an ML model of a dielectric-dependent hybrid+SOC gives KTa0.25Sb0.75O3/PbTi0.5Ge0.5O3 on a (001) KTaO3 substrate (remark: this method failed a lab check) an electron barrier from the first layer into the second of 1.6 eV.
an ML model of a dielectric-dependent hybrid+SOC gives La0.5Y0.5LuO3/La0.5Bi0.5ScO3 on a (001) Ba0.5Pb0.5TiO3 substrate (remark: this method failed a lab check) an electron barrier from the first layer into the second of -2.3 eV.